Estimates, from a fitted model

# ML-estimated thermal conductivity [W m⁻¹ K⁻¹]; ML-estimated melting point [K]; ML-estimated Young's modulus [GPa]; ML-estimated bulk modulus B [GPa]; ML-estimated volume per atom V₀ [Å³ per atom]
Tl₂NiSe₂ (Immm, no. 71) = 2.31 878 34.5 34 24.2
Zr₂CrI₁₁ = 0.61 746 19.0 11 39.4
AsRhSe = 10.5 1601 209 150 17.35
NaYZr₂O₆ = 2.52 2340 200 140 12.85
InAsO₃ = 4.01 1139 69 67 14.57
Ag₃NbMn₃.₈Se₀.₂ = 13.7 1353 125 100 16.16
Ru₀.₄Br₀.₆S₁.₉ = 3.38 656 29.0 17 23.8
LiGa2AgS4 = 1.86 1219 60 59 20.6
LiMnBi = 4.00 984 53 35 22.8
Si₂Rh₂O₇ = 13.6 1617 226 160 10.53
Sn2NbClO4 = 1.40 1096 58 40 17.39
Zn0.6Mg0.4Se (P63mc) = 3.61 1539 59 57 23.9
Sb₂Te₂.₆Se₀.₄ (R-3m, no. 166) = 1.06 855 49.5 39 31.3
Rb₃AsSe₃ = 0.67 847 18.4 14 35.6
Sr2ZnP2 = 2.09 1559 77 52 25.5
Ca4La3EuO10 = 2.08 2226 147 110 15.28
NaLaW₂Cl₈O₄ = 0.98 725 29.2 25 23.1
AgPb₂I₅ = 0.288 683 23.0 19 36.5
La₀.₀₆Cu₀.₉₄BiSeCl₂ (Cmcm, no. 63) = 0.63 812 43.1 41 23.5
Cu₃NbS₃.₅₅Se₀.₄₅ = 2.88 1383 65 45 20.4
Al₀.₁₇In₀.₈₃O = 6.2 1433 104 100 16.06
SrV₆S₈ = 2.77 1817 118 90 16.98
Ce₃OV₅ (P6₃/mcm, no. 193) = 3.82 1368 82 80 18.67
Sr₂P = 5.8 1506 45.2 37 33.8
BaB₂Se₄ = 1.46 1103 37.1 28 24.1
Mn₀.₁₄₅Ti₀.₉Cr₀.₁Se₂ = 1.45 1378 73 55 21.0
CuCr₁.₉₁Sn₀.₀₉S₄ = 2.23 1461 91 100 17.12
GdInSe₃ (Pnma, no. 62) = 0.90 1340 61 59 25.5
CaFPbBiS₃ = 0.92 1187 65 47 23.1
Sb₃Ni = 21.3 947 105 90 23.1
AgPS = 1.03 993 50 53 20.1
AlTlAs₂ = 3.84 1075 78 64 25.6